Estimates, from a fitted model

Columns: ML-estimated elastic constant C11 [GPa]; ML-estimated formation enthalpy [eV per atom]
Re₂MnSr₃O₉ | 234, -2.5
Sn₂In₂O₇ | 332, -1.9
Sr₀.₁₉La₁.₈₁CuO₄ | 251, -2.9
Al₂₃Mn₂₂.₈Ni₅₄Fe₀.₂ | 162, -0.37
YbB₃ | 385, -0.51
Tb2Ti2S7 | 134, -1.9
SnTi₄Tb₄S₁₅ | 117, -1.7
LaAgCs₂Br₆ | 38.3, -1.9
TlCrO2 | 202, -1.7
tetragonal MnTi₂CaO₆ [P4₂/nmc] | 308, -3.1
NiIrFe | 290, -0.09
Al0.8Co6.1304Ni0.1896W0.88 | 294, -0.11
Ca₄.₂₅Ce₀.₇₅Si₃ | 83, -0.60
NiSr₂F₆ | 135, -3.5
Mn₆Ta₃Mg₄Li₃O₂₅ | 249, -2.5
SnC | 258, 0.49
PbC | 170, 0.9
Sn3Pb6.2Te0.8 | 58, -0.07
La2Lu3Pd10 | 166, -0.9
Sr₁.₅₂Eu₀.₄₈CrTeO₆ | 164, -2.5
ZnTlF₃ | 127, -2.3
cubic CdH₂ [Fm3̄m] | 54, 0.17
Al₀.₆₅Pt₃.₃₅ | 327, -0.43
PtRb₂Br₆ | 20.5, -1.2